O on P's site in Be2Si2As3P in C2 was studied in ML-r2SCAN with HSE06 band edges (remark: further charges may be stable), where its transition level below conduction band (0/-1) equals 0.42 eV.

Ba2SnS4 in Pnma was studied in ML-r2SCAN+rVV10, where its Poisson ratio equals 0.343.

Within ML-r2SCAN, Ba₂MgAu₇ in P-4m2, tetragonal is found to have an elastic constant (C44) of 17.2 GPa.

Within ML-r2SCAN, InAuVSn in F-43m, cubic is found to have a density of 9.6 g/cm³.

Within ML-r2SCAN, Sr2Cr5CuSb4Mo3Pt in R-3m is found to have a transverse sound speed of 2.40 km/s.

LiY2CuSe4 in P21/c was studied in ML-r2SCAN, where its strongest infrared line's intensity equals 508 km/mol.

ordered In₀.₅Al₀.₅S in P6₃mc, hexagonal was studied in ML-r2SCAN, where its isochoric specific heat at 298 K equals 0.433 J/(g K).

ZrP2O7 in P21/c was studied in ML-r2SCAN + spin-orbit coupling, where its conduction spin splitting coefficient α equals 0.0000 eV Å.

Within ML-r2SCAN, La6Ga5In in Cmmm is found to have a reflectance (650 nm) of 61.5 %.

Within ML-r2SCAN, Au4AlP3 in P4/mmm is found to have a permittivity at 633 nm (ε2) of 21.5.

PbRhNbO₆ in P-31c, trigonal was studied in ML-r2SCAN+U, where its electron mass (in the ab plane) equals 0.88 m_e.

Within ML-r2SCAN, Sc₄MgIr₂Rh in P4/nmm, tetragonal is found to have a permittivity at 633 nm (ε1) of -2.5.

Pnma SrZrO3(010) on P2/c YTaO4(11-1) was studied in ML-r2SCAN+rVV10 with HSE06 band edges, where its conduction offset (film less substrate) equals 0.03 eV.

Within ML-r2SCAN, Ca3RhPd2In2Sn in P4/mmm is found to have an absorption of a small sphere in water (400 to 700 nm) of 25.9 μm²/μm³.

RaZnSbF in P4/nmm was studied in ML-r2SCAN, where its vibrational free energy (1000 K) equals -480 meV/atom.

Within ML-r2SCAN, V7Ru5 in Cmmm is found to have a resistivity times mean free path along worst axis of 12.6 ×10⁻¹⁶ Ω m².

Ca₂Cu₄GaSn₃ in P-4m2, tetragonal was studied in ML-r2SCAN, where its interband ε2 (2 eV) equals 9.6.

LaH₂₀C₁₈S₂Br₃O₁₀ in P2₁, monoclinic was studied in ML-r2SCAN+rVV10 shifted to the HSE06 gap, where its refractive index at 589 nm equals 1.80.

F incorporated on the O sublattice in BaGeO₃ (barium metagermanate) in C2/c, monoclinic (optimal growth conditions for forming the defect) was studied in ML-r2SCAN with HSE06 band edges (remark: further charges may be stable), where its formation energy with Fermi level at valence band top (charge +1) equals -2.20 eV.

Within ML-r2SCAN+rVV10 shifted to the HSE06 gap, B₁₅H₈ClNSe₂ in P-1, triclinic is found to have an onset of direct absorption at 1 per μm of 3.47 eV.

CaIn₂P₂ in P6₃/mmc, hexagonal (at T = 300 K) was studied in ML-r2SCAN+rVV10, where its tunnelling percent of conductivity equals 1.9.

Within ML-r2SCAN, BaMg₅AgAu in Immm, orthorhombic is found to have a states at Fermi level of 0.515 per eV per atom.

La₆Cu₂Ag in Immm, orthorhombic was studied in ML-r2SCAN, where its estimated band gap with spin-orbit coupling equals 0.00 eV.

Na3FeTe2O9 in C2/m was studied in ML-r2SCAN+U, where its distance to the next valence band of its spin equals 0.165 eV.

TlRuCl₆ in I-42d, tetragonal was studied in ML-r2SCAN + spin-orbit coupling, where its valence spin splitting equals 0.56 meV.

Ta7Te6 in P-1 was studied in ML-r2SCAN, where its cohesive energy equals 5.60 eV/atom.

Within ML-r2SCAN, Hf4SiC3 in P63/mmc is found to have an elastic constant (C13) of 117 GPa.

YCsZnF6 in P42nm was studied in ML-r2SCAN, where its hole Frohlich coupling equals 13.5.

Within ML-r2SCAN+rVV10 with HSE06 band edges, a Sb antisite on the P site in ordered BeGaSiSb₀.₅P₂.₅ in I-42d, tetragonal (optimal growth conditions for forming the defect) (remark: further charges may be stable) is found to have a formation energy with Fermi level at valence band top (charge 0) of 0.25 eV.

Within ML-r2SCAN, SrIn₅Ga in P4/mmm, tetragonal is found to have a least unscreened plasma energy over polarisations of 5.92 eV.

the Sb₂S₃(100)/V₂MoO₈(010) interface was studied in ML-r2SCAN+rVV10 with HSE06 band edges, where its conduction offset (film less substrate) equals 1.01 eV.

Ba6Co2RhPd in Fm-3m was studied in ML-r2SCAN, where its unscreened plasma energy of free electrons equals 2.07 eV.